Estimates from a network trained on simulations for known or invented materials:

[ML-r2SCAN+rVV10] Mg6In3Ag3Te8Se4 (P-1), (100) surface: ionization energy = 5.70 eV